1. Zn2HfO4 in Pc: ML-r2SCAN hole mass 2.7 m₀
2. monolayer InSe on Pt(111): ML-r²SCAN+rVV10 with HSE06 band edges (remark: this method failed a lab check) electron barrier height 0.7 eV
3. Nb₃W₂Be₃C in C2/m, no. 12, (0 0 1)-oriented surface: ML-r²SCAN+rVV10 workfunction 4.3 eV
4. MgO(100) deposited on BaAgP(101̄0): ML-r²SCAN+rVV10 (remark: this method failed a lab check) interfacial work of separation 0.4 J/m^2
5. HfSiTe₃ in Pnma, no. 62, (1 0 0)-oriented surface: ML-r2SCAN workfunction 4.7 eV
6. NaCoTiS₃ in P4̄m2, no. 115, As_S defect: ML-r²SCAN with HSE06 band edges (remark: further charges may be stable) (+1/0) charge transition level above the VBM 0.4 eV
7. Nb₆MnRu in I4/mmm, no. 139: ML-PBEsol electron-phonon resistivity at 300 K 19 uOhm cm
8. Al₂SnS in I4̄2d, no. 122: ML-r²SCAN+rVV10 formation enthalpy -0.4 eV atom⁻¹
9. C in P6₃/mmc, no. 194, single germanium impurity atom: ML-r²SCAN+rVV10 heat of solution ΔH_sol from the pure element 6.0 eV
10. BaCa₃Au₂ in C2/m, no. 12, (2 0 1̄)-oriented surface: ML-r2SCAN surface formation energy 0.4 J/m^2
11. amorphous Ge36Sb5Se59: ML-r²SCAN+D3 (remark: a learned potential made the glass) estimated band gap excluding tail states 1.6 eV
12. CaNb₂GaAgS₆ in Pbcm, no. 57, at 300 K: ML-r²SCAN+rVV10 isotopically pure lattice thermal conductivity 2.4 W/(m·K)